Output of a DFT surrogate (not first-principles results):

According to ML-HSE06, amorphous Si0.7Sr0.23Y0.07Ox (remark: a learned potential made the glass) has a predicted band gap including tail states of 5.53 eV.
At the ML-HSE06 level, amorphous SiYOx (Si:Y = 79:21) (remark: a learned potential made the glass) shows a predicted band gap including tail states of 5.94 eV.
According to ML-r2SCAN+D3, amorphous Ge–As–Se–S (9 at.% Ge, 50 at.% As, 12 at.% Se and 29 at.% S) (remark: a learned potential made the glass) has a predicted bandgap energy with band tails omitted of 1.68 eV.
According to ML-HSE06, amorphous Mg0.65Sc0.21Si0.14Ox (remark: a learned potential made the glass) has a predicted band gap including tail states of 4.93 eV.
According to ML-r2SCAN+D3, amorphous Ga–Ge–Se (41 at.% Ga, 34 at.% Ge and 25 at.% Se) (remark: a learned potential made the glass) has a predicted bandgap energy with band tails omitted of 1.55 eV.
At the ML-HSE06 level, amorphous Sc-Si-O-N (cation ratio Sc:Si = 86:14, N/(N+O) = 0.17) (remark: a learned potential made the glass) shows a predicted band gap including tail states of 4.11 eV.
At the ML-HSE06 level, amorphous Si-Sc-O-N (cation ratio Si:Sc = 72:28, N/(N+O) = 0.17) (remark: a learned potential made the glass) shows a predicted band gap including tail states of 4.59 eV.
At the ML-HSE06 level, amorphous La0.65Si0.19Ti0.16Ox (remark: a learned potential made the glass) shows a predicted band gap including tail states of 4.94 eV.
According to ML-HSE06, amorphous Ga–Sb–Se (18 at.% Ga, 37 at.% Sb and 45 at.% Se) (remark: a learned potential made the glass) has a predicted bandgap energy with band tails omitted of 1.65 eV.
At the ML-r²SCAN level, amorphous La-Si-Ta-O-N (cation ratio La:Si:Ta = 53:33:14, N/(N+O) = 0.14) (remark: a learned potential made the glass) shows a predicted band gap including tail states of 3.52 eV.
At the ML-HSE06 level, amorphous Si81Al12Ti7 oxynitride with 37% N (remark: a learned potential made the glass) shows a predicted band gap including tail states of 3.26 eV.
According to ML-HSE06, amorphous Al–Ge–As–Se (8 at.% Al, 33 at.% Ge, 12 at.% As and 47 at.% Se) (remark: a learned potential made the glass) has a predicted bandgap energy with band tails omitted of 1.97 eV.
According to ML-HSE06, amorphous Ge–Sb–S (30 at.% Ge, 15 at.% Sb and 55 at.% S) (remark: a learned potential made the glass) has a predicted bandgap energy with band tails omitted of 2.24 eV.
According to ML-r²SCAN, amorphous Al-Si-Ti-O-N (cation ratio Al:Si:Ti = 64:30:6, N/(N+O) = 0.34) (remark: a learned potential made the glass) has a predicted band gap including tail states of 2.34 eV.
At the ML-r2SCAN+D3 level, amorphous Sb–Te (12 at.% Sb and 88 at.% Te) (remark: a learned potential made the glass) shows a predicted bandgap energy with band tails omitted of 0.85 eV.
At the ML-HSE06 level, amorphous Ga–Ge–S (12 at.% Ga, 10 at.% Ge and 78 at.% S) (remark: a learned potential made the glass) shows a predicted bandgap energy with band tails omitted of 2.57 eV.